Surrogate-model predictions

## ordered Hf₀.₅Zr₀.₅O₂ [Pc, monoclinic], La_Zr–v_Hf center, long-range-ordered alloy
estimated HSE06 results
remark: shallow levels aren't counted
donor ionization energy (0/1+): 4.79 eV

## argutite (GeO₂), Sc_Ge–Si_Ge center
ML-estimated HSE06 results
remark: shallow levels aren't counted
donor ionization energy (0/1+): 3.56 eV

## beta-Ga₂O₃ [C2/m, monoclinic], Mn_Ga–Mo_Ga center
ML-estimated HSE06 results
remark: shallow levels aren't counted
E_CBM - E(2+/3+): 2.9 eV

## aluminum nitride (AlN), B_Al–Niᵢ center
ML-predicted HSE06 results
remark: shallow levels aren't counted
E_CBM - E(1-/0): 0.24 eV

## gallium nitride (GaN), F_N–Nb_Ga center
ML-HSE06 results
remark: shallow levels aren't counted
E_CBM - E(1+/2+): 0.85 eV

## indium phosphide (InP), Hf_In–Fᵢ center
estimated HSE06 results
remark: shallow levels aren't counted
E_CBM - E(0/2+): 1.31 eV

## indium gallium zinc oxide (InGaZnO₄) [P2/m, monoclinic], Sb_Zn–v_In center, long-range-ordered alloy
ML-estimated HSE06 results
remark: shallow levels aren't counted
E_CBM - E(1+/2+): 2.59 eV

## alpha-quartz SiO₂, F_O–Crᵢ center
ML-predicted HSE06 results
remark: shallow levels aren't counted
E_CBM - E(1-/0): 1.74 eV

## monoclinic ZrO2 [P21/c], Cl on O's site next to interstitial Cr
ML-predicted HSE06 results
remark: shallow levels aren't counted
donor ionization energy (0/1+): 0.72 eV

## monoclinic HfO₂ [P2₁/c, monoclinic], W_Hf–Liᵢ center
ML-estimated HSE06 results
remark: shallow levels aren't counted
E_CBM - E(2-/0): 0.55 eV

## rhombohedral LaAlO₃, Ba_La–N_O center
surrogate HSE06 results
remark: shallow levels aren't counted
E_CBM - E(1-/0): 3.78 eV

## calcium fluoride (CaF₂) [Fm3̄m, cubic], N_F–Sr_Ca center
surrogate HSE06 results
remark: shallow levels aren't counted
E_CBM - E(2+/3+): 7.57 eV